Estimated by a model fitted to DFT

Crystal & Theory & W_sep [J m⁻²] \\
\hline
cubic Ge (110)/rhombohedral InSe (0001) interface & ML-estimated r²SCAN+rVV10 & 0.3 \\
orthorhombic Ag2SiO3 (001)/cubic AlP (110) interface & ML-estimated r²SCAN+rVV10 & 1.4 \\